Machine-learning estimates, not calculations

Cu3Au(111) on Sr-ended SrZrO3(101) (orthorhombic perovskite structure); ML-predicted r²SCAN+rVV10 (remark: this method failed a lab check: a work of adhesion's change between two substrates); interfacial cleavage energy: 1.26 J m⁻²
I4/mcm W2B(101)/Pnma IrGe(001) stack; ML-predicted r²SCAN+rVV10; work of separation (WoS): 4.25 J m⁻²
Fd-3m LaPt2(110) on Cmcm La3TaO7(001); ML-predicted r²SCAN+rVV10 (remark: this method failed a lab check: work of separation); work of separation (WoS): 1.56 J m⁻²
I-4 Ni3P(110) on F-43m GaSb(100); ML-predicted r²SCAN+rVV10 (remark: this method failed a lab check: work of separation); work of separation (WoS): 1.53 J m⁻²
Al(111) on O-ended PdCoO2(0001) (delafossite structure); ML-predicted r²SCAN+rVV10 (remark: this method has passed no lab check, and failed one on pairs that react); interfacial cleavage energy: 4.59 J m⁻²
P63/mmc NiSb(10-11)/Pnma YCuS2(100) stack; ML-predicted r²SCAN+rVV10 (remark: this method failed a lab check: work of separation); work of separation (WoS): 1.21 J m⁻²
Pm-3m Pd3Sn(100) on Pmmn Cu3Al(021); ML-predicted r²SCAN+rVV10; work of separation (WoS): 3.36 J m⁻²
Pnma ZrGe(010)/P4/nmm WO3(001) stack; ML-predicted r²SCAN+rVV10 (remark: this method failed a lab check: work of separation); work of separation (WoS): 1.86 J m⁻²